Rb₂TeO₃ (rubidium tellurite) (space group No. 14) by ML-r²SCAN+rVV10 -> effective mass of electrons 1.66 m_0
Ta2ZnCd3N6 (space group Ccce) by ML-r²SCAN -> effective mass of electrons 0.42 m_0
ZnS₂O₆F₂ (space group No. 147) by ML-r²SCAN -> effective mass of electrons 0.64 m_0
S₅H₃ScBr₈NaO₂ (space group No. 15) by ML-r²SCAN+rVV10 -> effective mass of electrons 10.0 m_0
Fe5Cu3Ag2I5Br15 (space group P1) by ML-r²SCAN+U -> effective mass of electrons 15.3 m_0
Ca₂Ni₆Te₃Au₃O₂₄ (space group No. 1) by ML-r²SCAN+U -> effective mass of electrons 7.0 m_0
InZrSbO₆ (space group No. 3) by ML-r²SCAN+rVV10 -> effective mass of electrons 0.44 m_0
Cs₂Ca₃Cl₈ (space group No. 12) by ML-r²SCAN+rVV10 -> effective mass of electrons 0.52 m_0
La₆Ag₂Mo₃Se₂O₂₅ (space group No. 12) by ML-r²SCAN -> effective mass of electrons 3.5 m_0
C₁₃H₉MnNO₅ (space group No. 74) by ML-r²SCAN+rVV10 -> effective mass of electrons 5.3 m_0
Tl₂U₃O₈(TeO₃)₂ (space group No. 2) by ML-r²SCAN -> effective mass of electrons 40 m_0
Ba2SmMgN3 (space group C2/m) by ML-HSE06 with spin-orbit coupling where it matters, over all directions -> effective mass of electrons 0.58 m_0
GeMoO5 (space group Pmma) by ML-r²SCAN -> effective mass of electrons 0.90 m_0
TlTaW₂Te₆ (space group No. 189) by ML-r²SCAN+rVV10 -> effective mass of electrons 0.74 m_0
SrCa2N2 (space group Pbcn) by ML-r²SCAN+U+rVV10 -> effective mass of electrons 0.31 m_0
LuICl₂ (space group No. 12) by ML-r²SCAN+rVV10 -> effective mass of electrons 1.15 m_0
KCuMoS₄ (space group No. 82) by ML-r²SCAN -> effective mass of electrons 1.99 m_0
KFr₅Cl₆ (space group No. 12) by ML-r²SCAN+rVV10 -> effective mass of electrons 0.37 m_0
BaZr₂O₅ (space group No. 47) by ML-HSE06 with spin-orbit coupling where it matters, over all directions -> effective mass of electrons 0.73 m_0
C18H12F4 (space group P21/c) by ML-r²SCAN+rVV10 -> effective mass of electrons 4.6 m_0
ScTa₂SnSb₅O₂₀ (space group No. 3) by ML-HSE06 with spin-orbit coupling where it matters, over all directions -> effective mass of electrons 0.70 m_0
Sr3IBr5 (space group Cmmm) by ML-r²SCAN+rVV10 -> effective mass of electrons 0.45 m_0
CaY₂MgAl₂Si₂O₁₂ (space group No. 73) by ML-r²SCAN -> effective mass of electrons 0.58 m_0
LiSmCdSe₃ (space group No. 63) by ML-r²SCAN+rVV10 -> effective mass of electrons 0.60 m_0